None of the values below was calculated or measured; each is a machine-learned estimate of what the named method would yield. Some random noise has been added.

The ML-estimated HSE06 data give the association energy (neutral defects, isolated defects minus complex) for the complex formed by lanthanum incorporated on the germanium sublattice and phosphorus incorporated on the silicon sublattice in zinc-blende SiGe (F-43m, cubic, an ordered alloy) as about 2.15 eV.
Going by ML-estimated HSE06, the pairing energy (positive if bound) for neutral defects for the O interstitial adjacent to the S interstitial in alpha-gallium nitride should be 1.8 eV.
The ML-estimated HSE06 result for the binding energy (energy cost of separating the pair) for neutral defects of an Au–C defect pair (Au_Hf–C_i) in o-HfO2 (Pca2_1, no. 29) is about 3.22 eV.
The binding energy (separated minus paired, all defects neutral) that ML-estimated HSE06 assigns to a complex of a single Zn adatom and one P atom in place of a host S atom at nearest-neighbour separation in 1L WS₂ is 2.3 eV.
Q: What is the ML-estimated r2SCAN segregation energy (best interface site versus semiconductor bulk, negative values favour pile-up) for substitutional Te on the Si site at the interface of Si(110) with an overlayer of RhSi (remark: an idealized interface)? A: about -1.8 eV.
ML-estimated r2SCAN predicts the interfacial segregation energy for C on the Si sublattice at the interface of Na (bcc) on SiGe(110) (remark: an idealized interface) to be about -0.4 eV.
Turning to an extra vanadium atom between lattice sites at the interface between RhTe₂ (relaxed from COD 1538719) and Ge(110) (remark: an idealized interface), the ML-estimated r2SCAN segregation energy (negative when the best interface site is more stable than a site inside the semiconductor) amounts to about -2.9 eV.
The predicted complex binding energy (neutral pair from neutral constituents, energy cost of separating the pair) for a complex of a silver dopant on a zinc site and interstitial vanadium in zinc-blende ZnTe, using ML-estimated HSE06, is 2.33 eV.
Checked the ML-estimated HSE06 pairing energy (> 0 is attractive) for neutral defects for the Ga_Ce–v_O pair in ceria (ceric oxide) (Fm-3m) and got 1.02 eV.
The binding energy (separated minus paired, all defects neutral) obtained with ML-estimated HSE06 for the H-on-S substitution and the Zr adatom in adjacent positions in the 1L MoS₂ lattice is about 1.78 eV.
Within ML-estimated HSE06, the incremental interstitial binding energy for the Cr interstitial attached to a vacant site bordered by two N in substitutional positions in diamond cubic Si (Fd-3m) (remark: all defects neutral) comes to 2.1 eV.
ML-estimated r2SCAN | an extra Ni atom between lattice sites at the interface of Si(111) with an overlayer of Ru (remark: an idealized interface) | segregation energy (negative when the best interface site is more stable than a site inside the semiconductor) | -1.6 eV
The ML-estimated HSE06 prediction for the attachment energy (one extra neutral interstitial joining a neutral cluster, positive if bound) of a dopant-vacancy complex of composition B2V in diamond-cubic Ge (Fd-3m) after capturing the Co_i defect is 3.53 eV.
System: diamond cubic Si (Fd-3m) containing the O interstitial attached to the vacancy-centred N4V cluster (remark: all defects neutral); functional: ML-estimated HSE06; interstitial-to-cluster binding energy: -1.5 eV.
For a single Li interstitial at the boundary between Si(100) and a film of La₅Si₃ (remark: an idealized interface), the interface segregation energy at the ML-estimated r2SCAN level of theory is about -0.2 eV.
